Compound	Space group	System	Method	Remark	Result
Au$_{2}$RhY$_{5}$(041)	Pbam, No. 55	-	ML-r2SCAN	-	E$_{vac}$ − E$_{F}$ 3.26 eV
CaZrV2O8	I-4m2	at 300 K	ML-r2SCAN	-	lattice thermal conductivity κ$_{pure}$ of isotopically pure material 5.6 W/mK
Cl$_{12}$CoCs$_{2}$Ni$_{2}$Th	P$\bar{1}$, No. 2	-	ML-r²SCAN+U+rVV10	-	formation energy -1.74 eV per atom
Cl$_{31}$Cr$_{6}$Cs$_{9}$NiPd	P$\bar{1}$, No. 2	-	ML-r²SCAN+rVV10	-	electron effective mass m* 15.7 m_0
AlHf$_{4}$Si$_{4}$	C2/m, No. 12	-	ML-r2SCAN	-	ω$_{p}$ 3.53 eV
CdCu$_{2}$S$_{2}$SiTe$_{2}$	Fmm2, No. 42	In atom occupying a Cd lattice site (InCd)	ML-HSE06	further charges may be stable	(1+/0) defect level above the top of the valence band 0.76 eV
As$_{2}$CuK$_{4}$Na	P6$_{3}$/mmc, No. 194	-	ML-r²SCAN+rVV10	-	predicted E$_{g}$ 0.75 eV
melt-quenched amorphous Al$_{0.67}$Si$_{0.28}$Ta$_{0.05}$O$_{1.69}$	-	-	ML-HSE06	a learned potential made the glass	predicted E$_{g}$ including tail states 5.42 eV
amorphous Hf68Ag32 oxynitride with 22% N	-	-	ML-r²SCAN+rVV10	a learned potential made the glass	formation energy -2.67 eV per atom
ZrSn4O10	P-1	-	ML-r²SCAN+D4	-	formation energy -2.28 eV per atom
tetragonal AgInSe$_{2}$(101)/monoclinic Al$_{2}$O$_{3}$(100) interface	-	-	ML-r²SCAN+rVV10 with HSE06 band edges	-	band offset VBM(AgInSe$_{2}$) − VBM(Al$_{2}$O$_{3}$) 2.46 eV
Al$_{3}$InSb$_{4}$	P$\bar{4}$3m, No. 215	Al diffusion via vacancies, ion charge: 3, path: the easiest	ML-r²SCAN+rVV10 on a learned potential's paths	-	migration energy barrier 1.73 eV
1L-α-In$_{2}$Se$_{3}$ (octahedral In down) in contact with NbC(100)	-	-	ML-r²SCAN+rVV10	-	unrelaxed separation energy per unit area 0.87 J/m²
Co$_{2}$Ga$_{4}$Ir$_{3}$La$_{15}$	I4/mcm, No. 140	-	ML-r2SCAN	-	ω$_{p}$ 1.81 eV
SiO$_{2}$/HfO$_{2}$ (amorphous, oxide dipole layer with Ca/Gd = 75/25)	-	-	ML-r2SCAN	a learned potential made the glass; this method failed a lab check; the HfO2 is largely crystalline	ΔVt -0.781 V
tetragonal TaP(001)/LuTl(100) (Pm$\bar{3}$m)	-	-	ML-r²SCAN+rVV10	this method failed a lab check	work of separation W$_{sep}$ 3.92 J/m²